| crystal | space group | functional | hole effective mass [m_0] |
|---|---|---|---|
| SnBF5 | #9 | ML-r²SCAN+rVV10 | 3.1 |